Crystal & Space group & System & Theory & Remark & Result \\
\hline
MgTi$_4$GaC$_2$ & #187 & - & ML-r2SCAN & - & ω$_p$ 3.47 eV \\
amorphous Ga$_{17}$As$_{47}$Te$_8$Se$_{28}$ (at.%) & - & - & ML-r2SCAN+D3 & a learned potential made the glass & predicted electronic band gap ignoring tail states 1.41 eV \\
GaAlSe$_3$ & #12 & Al_Ga + Ga_Al antisite pair, charge: 0 & ML-r2SCAN & - & E$_f$ (close antisite pair) -0.02 eV \\
Au & Fm-3m & dilute Re solute & ML-r2SCAN & - & E$_{sol}$ relative to the pure solute element 2.11 eV \\
Sr$_2$Ca$_4$Ga$_4$Ag$_4$Ir$_2$Pd & #10 & - & ML-r2SCAN & - & ω$_p$ 3.29 eV \\
C10H8Cl2N2OSeZr & P-1 & - & ML-r2SCAN+rVV10 & - & predicted E$_g$ 2.42 eV \\
Ru & P63/mmc & dilute Zn solute & ML-r2SCAN & - & E$_{sol}$ relative to the pure solute element 0.47 eV \\
BaBrF$_5$ & #140 & - & ML-r2SCAN & - & enthalpy of formation -2.33 eV/atom \\